Estimates, from a fitted model

For each compound: ML-estimated high-frequency permittivity; ML-estimated polycrystalline shear modulus [GPa]; ML-estimated band-gap energy [eV]
SmIO is 4.63, 24, 4.35
ZnAg2PF9 is 2.05, 15, 5.09
TmFe2Co3S8 is 13.5, 47, 0.34
Bi2CdO6Ti is 5.7, 39, 2.99
Re3N7 is 11.2, 90, 1.26
AsMnSbS is 12.6, 23, 0.74
Dy2Zr2O7 is 4.23, 90, 4.77
BeSnAs2 is 10.9, 43, 1.20
NaYSe2 is 5.3, 26, 3.23
RbGePSe5 is 5.6, 10, 2.10
TlYSe2 is 7.7, 24, 1.54
Ba2Fe12Ni2O22 is 5.2, 57, 1.86
FeTe0.1S0.9 is 11.0, 32, 0.55
Ca3Al4N6 is 4.63, 80, 3.88
BaGdCu0.71Ag0.29Te3 is 8.3, 20, 1.33
Co0.33Rh2.67O4 is 8.3, 66, 1.73